Estimated by a model fitted to DFT

Within estimated r2SCAN+rVV10, a film of tetragonal Nb3Si2 (100) on cubic HfN (100) is found to have a work of separation of 2.54 J/m².

Within estimated r2SCAN+rVV10, a film of tetragonal NbAs (001) on monoclinic Ba3As14 (010) (remark: this method failed a lab check: work of separation) is found to have a work of separation of 2.35 J/m².

a film of orthorhombic IrGe (001) on cubic TaIr3 (100) was studied in estimated r2SCAN+rVV10, where its work of separation equals 4.44 J/m².

Cmcm Zr3AlN(001) on Fm-3m MgO(100) was studied in estimated r2SCAN+rVV10 (remark: this method failed a lab check: work of separation), where its work of separation equals 0.82 J/m².